Estimated by a model fitted to DFT

- scandium monogermanide (010) (Cmcm) on top of molybdenum mononitride (10-11) (P6_3mc): estimated r2SCAN+rVV10 work of separation per unit area 2.6 J/m^2
- OsAl2(110) (I4/mmm) on top of CaMg2Sb2(0001) (P-3m1): estimated r2SCAN+rVV10 work of separation per unit area 1.7 J/m^2
- distrontium silicide (001) (Pnma) on top of potassium fluoride (100) (Fm-3m): estimated r2SCAN+rVV10 work of separation per unit area 0.4 J/m^2
- La2GeI2(0001) (R-3m) on top of gallium arsenide (111)A (F-43m): estimated r2SCAN+rVV10 work of separation per unit area 0.2 J/m^2
- titanium aluminide (001) (P4/mmm) on top of V3B2(201) (P4/mbm): estimated r2SCAN+rVV10 work of separation per unit area 5.1 J/m^2
- Pnma PdSi(011) on Pnma Ni2Si(100): estimated r2SCAN+rVV10 work of separation per unit area 3.2 J/m^2
- Ta5B6(010) (Cmmm) on top of zinc silicon nitride (010) (Pna2_1): estimated r2SCAN+rVV10 (remark: this method failed a lab check: work of separation) work of separation per unit area 2.7 J/m^2
- graphite-structured carbon(0001)–sodium(110) interface: estimated r2SCAN+rVV10 (remark: this method failed its lab check) interface separation energy 0.4 J/m^2
- Ti6O(10-10) (P-31c) on top of Ba3Nb2O8(0001) (R-3m): estimated r2SCAN+rVV10 (remark: this method failed a lab check: work of separation) work of separation per unit area 1.5 J/m^2
- tungsten carbide (11-20) (P-6m2) on top of Ta2Ni(101) (I4/mcm): estimated r2SCAN+rVV10 work of separation per unit area 5.4 J/m^2
- P6/mmm LaGa2(0001) on P-62m CaAgAs(10-10): estimated r2SCAN+rVV10 (remark: this method failed a lab check: work of separation) work of separation per unit area 2.3 J/m^2
- Fm-3m Ni(111) on P63/mmc Zr3Al3C5(0001): estimated r2SCAN+rVV10 work of separation per unit area 3.7 J/m^2
- titanium digermanide (010) (Fddd) on top of BaMg2Bi2(0001) (P-3m1): estimated r2SCAN+rVV10 (remark: this method failed a lab check: work of separation) work of separation per unit area 1.2 J/m^2
- titanium digermanide (001) (Fddd) on top of rhodium silicide (111) (P2_13): estimated r2SCAN+rVV10 work of separation per unit area 3.3 J/m^2
- Co2AlSi2(0001) (P-3m1) on top of lithium fluoride (100) (Fm-3m): estimated r2SCAN+rVV10 (remark: this method failed a lab check: work of separation) work of separation per unit area 0.3 J/m^2
- P63/mmc Zn(0001) on R-3m NaLuS2(0001): estimated r2SCAN+rVV10 (remark: this method failed a lab check: work of separation) work of separation per unit area 0.5 J/m^2